According to ML-r2SCAN meta-GGA, La2Tl4V3BiW2O20 [P-1] has a distance to the next valence band of 0.039 eV.
According to ML-r²SCAN+rVV10, BaYInS4 [P21/m] has a distance to the next valence band of 0.356 eV.